# Learned estimates of DFT results for known or invented materials (not first-principles results)

At the ML-r2SCAN+U and PBEsol+U level, BaCrP2O7 [P21/c] shows an α_e of 14.5 Å³ per formula unit. According to ML-hybrid DFT (HSE06), ZnIn2O4 (zinc indium oxide) [Fd-3m, #227] has an α_e of 10.4 Å³ per formula unit. At the ML-hybrid DFT (HSE06) level, Ca4PdZr3O12 (calcium palladium zirconium oxide) [P-1, #2] shows an α_e of 32.5 Å³ per formula unit. At the ML-hybrid DFT (HSE06) level, AsILi6S5 [Cc, #9] shows an α_e of 30.9 Å³ per formula unit. At the ML-hybrid DFT (HSE06) level, F12InK2YZr2 [P-31c, #163] shows an α_e of 24.4 Å³ per formula unit. At the ML-hybrid DFT (HSE06) level, Ba2NdRuO6 (barium neodymium ruthenium oxide) [C2/m, #12] shows an α_e of 21.2 Å³ per formula unit. At the ML-r2SCAN and HSE06 level, CoGeS6Sb [P4_2nm, #102] shows an α_e of 30.2 Å³ per formula unit. At the ML-r2SCAN and r2SCAN+rVV10 level, As4GeMg2Sn [I-4, #82] shows an α_e of 36.7 Å³ per formula unit. At the ML-hybrid DFT (HSE06) level, monazite-type O4SeSr shows an α_e of 7.7 Å³ per formula unit. According to ML-r2SCAN and HSE06, Fe2O3S2Y2 [I4/mmm, #139] has an α_e of 19.1 Å³ per formula unit. At the ML-hybrid DFT (HSE06) level, Ba3V2S8 (barium vanadium sulfide) [R-3m, #166] shows an α_e of 50.2 Å³ per formula unit. At the ML-hybrid DFT (HSE06) level, ScF3 (scandium fluoride) [P-3c1, #165] shows an α_e of 3.59 Å³ per formula unit.